Estimates, from a fitted model

Columns: ML-estimated thermal conductivity [W/(m K)]; ML-estimated Debye temperature [K]; ML-estimated melting temperature [kelvin]; ML-estimated shear modulus [GPa]; ML-estimated average atomic volume [Å³ per atom]
C2Ge2O7 | 6.2 330 701 17.9 13.80
SrMgSi | 2.7 370 1475 34.8 25.4
manganese tin telluride (Mn3Sn2Te6) | 1.2 150 994 15.5 28.6
ZnAlSbSe [R3m] | 7.0 270 1444 29.3 25.8
trigonal Dy-Mg-In compound DyMg2In2 [P-3m1] | 29 240 1117 27.7 24.2
sodium cesium iodide (NaCs2I3) | 0.56 120 801 6.5 45.2
Sc0.97Yb1.03Si2O7 | 4.9 560 2174 70 12.05
Mn7PbO16 | 9 560 1611 89 10.09
BaZn5Sb4 | 1.4 210 1104 20.0 25.7
S2Ge0.69Si0.31 [Fm-3m] | 3.1 270 1096 16.1 23.8
beryllium zinc selenide (Be0.59Zn0.41Se) | 9 350 1658 40.9 19.18
GdBeGeAsP2 | 3.7 360 1433 47.6 19.59
Ni-Pb compound NiPb3 | 16 140 720 17.1 23.9
copper chromium tin oxide (CuCr1.59Sn0.41O4) | 4.4 510 1760 72 10.32
praseodymium gallium oxide (Pr3Ga5O12) | 6.4 500 1969 75 12.51
Mg3Ti2Cu3O10 | 3.4 560 1656 66 10.48
CuCo0.43Sn1.57S4 | 1.0 290 1062 29.2 20.0
Sm2SeS5 | 2.0 260 1372 30.7 22.0
cubic ytterbium germanide (Yb4Ge3) [I-43d] | 1.3 210 1505 29.8 24.0
BaGa2SiSe6 | 0.65 220 1228 20.0 26.1
gadolinium strontium oxide (Gd2SrO6) | 2.3 360 1975 49.1 14.02
SbAsSe3 | 0.78 180 753 14.7 25.9
potassium gallium sulfide (KGaS2) | 2.8 250 1174 14.3 24.9
Sc2Ge2O7 | 7.2 560 1873 66 12.13